Values estimated by a neural network (not calculations):

a-Ti₀.₅₉Ge₀.₃₃Nb₀.₀₈O₂.₀₄ was studied in ML-r2SCAN+rVV10 (remark: a learned potential made the glass), where its ρ equals 4.0 g/cc.

cubic ZnS(110) grown on hexagonal ZnS(101̄0), coincidence cell 3 was studied in ML-r2SCAN+rVV10 with HSE06 band edges, where its valence band discontinuity ΔE_v (positive if higher in the film) equals 0.0 eV.

a film of cubic Li₂Se(110) on cubic CuI(110) was studied in ML-r2SCAN+rVV10 (remark: this method failed a lab check), where its W_sep equals 0.7 J/m².

amorphous Co48Nb21Ni18P13 was studied in ML-DFT (r2SCAN) (remark: a learned potential made the glass), where its formation energy E_f equals -0.2 eV per atom.

Rh₄Th₃Pr (Cmmm, no. 65) was studied in ML-r2SCAN+rVV10 (remark: 4f levels left out), where its predicted band gap equals 0.0 eV.

Within ML-hybrid DFT (HSE06), Ce₂PbSe₅ (P2₁/c, no. 14) is found to have a predicted band gap of 1.3 eV.

InTeI (P3m1, no. 156) was studied in ML-hybrid DFT (HSE06), where its predicted band gap equals 1.7 eV.

Within ML-DFT (r2SCAN), a Sc₅Sn₃/Ge(111) stack is found to have an energy per unit interface area of -0.3 J/m².

CuFrAs₂S₂ (C2/m, no. 12) was studied in ML-r2SCAN+rVV10, where its average electron effective mass equals 0.6 m0.

Within ML-DFT (r2SCAN), the (001) surface of Al2Ge3N4 (Pca21) is found to have a valence band maximum below the vacuum level of 5.1 eV.

Neutral V(Sr) in MgSrBaO₃ (P3̄m1, no. 164) (Sr-rich) was studied in ML-DFT (r2SCAN), where its formation energy E_f equals 7.9 eV.

Within ML-HSE06 + spin-orbit coupling, Si/Si0.71875Ge0.25Sn0.03125 on Si0.75Ge0.25(001) (remark: this method failed a lab check) is found to have a valence band discontinuity ΔE_v (positive if higher in the first layer) of -0.3 eV.

a-Zn₀.₅₂Si₀.₄₈O₁.₄₈ was studied in ML-r2SCAN+rVV10 (remark: a learned potential made the glass), where its ρ equals 3.7 g/cc.

In0.1875Al0.6875Ga0.125P/Al0.4375Ga0.5625As0.75P0.25 on GaAs0.3125P0.6875(001) was studied in ML-HSE06 + spin-orbit coupling (remark: this method failed a lab check), where its conduction band discontinuity ΔE_c (positive if higher in the second layer) equals 0.3 eV.

Within ML-r2SCAN+rVV10, K4Ru3Pt2Br15F9 (Cmcm) is found to have a hole eff. mass of 4 m0.

AuTlS (Cmcm, no. 63) (at 300 K) was studied in ML-DFT (r2SCAN), where its lattice thermal conductivity κ_l in the absence of isotopic disorder equals 0.8 W/m·K.

Within ML-r2SCAN+rVV10, amorphous Ge20S62Te18 (remark: a learned potential made the glass) is found to have an elastic modulus (E) of 14 GPa.

Within ML-DFT (r2SCAN), the Fe_N + N_Fe antisite pair in triiron nitride (I4̄, no. 82) (charge: 0) is found to have a site-exchange energy for two neighboring atoms of 4.0 eV.

largely disordered Al3Ru on amorphous ZrO2 was studied in ML-DFT (r2SCAN) (remark: a learned potential made the glass), where its ideal work of separation with unrelaxed surfaces equals 2.6 J/m².

Within ML-r2SCAN+U, TaCrPtO₆ (P4₂nm, no. 102) is found to have a shear modulus of 101 GPa.

IrVNb₂ (P4₂/nnm, no. 134) was studied in ML-DFT (r2SCAN), where its predicted band gap equals 0.0 eV.

Within ML-DFT (r2SCAN), the (010) surface of Ta3W2Mo3 (Pmmm) is found to have a vacuum work function of 4.7 eV.

FeFr₄SbH₁₂ (P4/mmm, no. 123) was studied in ML-r2SCAN+U+rVV10, where its average electron effective mass equals 2.2 m0.

Within ML-hybrid DFT (HSE06), Li₂₁CaHf₁₂O₃₇N (Pm, no. 6) is found to have a predicted band gap of 4.7 eV.